# Surrogate-model predictions for real and hypothetical materials

Crystal	Functional	Remark	Valence-band edge of Ba0.5Pb0.5Zr0.5Ti0.5O3 above that of KNbO3 [eV]
Ba0.5Pb0.5Zr0.5Ti0.5O3/KNbO3 on Ba0.5Pb0.5Hf0.25Sn0.75O3(001)	an ML model of a dielectric-dependent hybrid with spin–orbit coupling	this method failed a lab check	0.21